Estimates from a network trained on simulations for real and hypothetical materials (not first-principles results)

[ML-r2SCAN+rVV10] La18P4Rh2Au6Se5 (R-3m): reflectance (633 nm) = 30.8 %
[ML-r2SCAN] Pd2AgO2Cl2 (I4/mmm): reflectance (633 nm) = 27.1 %
[ML-r2SCAN] ZrMnCoP2 (#22): reflectance (633 nm) = 50.2 %
[ML-r2SCAN] ScNi5Sb (#123): reflectance (633 nm) = 67.8 %
[ML-r2SCAN+rVV10] TaVS4 (#187): reflectance (633 nm) = 32.4 %
[ML-r2SCAN] Pt4Cu7Ag (#164): reflectance (633 nm) = 68.8 %
[ML-r2SCAN] LaMg2SnSe (I4mm): reflectance (633 nm) = 45.0 %
[ML-r2SCAN] Rh2TiIn (P4/mmm): reflectance (633 nm) = 49.7 %
[ML-r2SCAN] Mg8Zr3Ga3Ni2Ge7 (#107): reflectance (633 nm) = 53.4 %
[ML-r2SCAN] ScTi9Ga2O3 (#111): reflectance (633 nm) = 54.1 %
[ML-r2SCAN] Ca3La12VSnRu3 (#65): reflectance (633 nm) = 54.7 %
[ML-r2SCAN] ScZrCr4 (#216): reflectance (633 nm) = 57.8 %
[ML-r2SCAN] Ca3PdSi3 (#5): reflectance (633 nm) = 39.7 %
[ML-r2SCAN] NiGaCu (#46): reflectance (633 nm) = 58.2 %
[ML-r2SCAN] RhNi2PtAl2 (#26): reflectance (633 nm) = 59.6 %
[ML-r2SCAN] Rh4IrGa2 (#123): reflectance (633 nm) = 66.5 %
[ML-r2SCAN] Sc8CuAg4 (I4/m): reflectance (633 nm) = 53.6 %
[ML-r2SCAN] CoPd6Cu (P4/mmm): reflectance (633 nm) = 70.7 %
[ML-r2SCAN] TmSc2Mn18Sn18 (#12): reflectance (633 nm) = 56.4 %
[ML-r2SCAN+rVV10] La2ZrScBi4 (#10): reflectance (633 nm) = 42.4 %
[ML-r2SCAN] YbHfGa2 (#62): reflectance (633 nm) = 49.7 %
[ML-r2SCAN+rVV10] Ba2NiPd3Sb4 (#115): reflectance (633 nm) = 47.7 %
[ML-r2SCAN] TiIrNiAl (#25): reflectance (633 nm) = 51.4 %
[ML-r2SCAN] Ca6Sr2ON (Fm-3m): reflectance (633 nm) = 34.3 %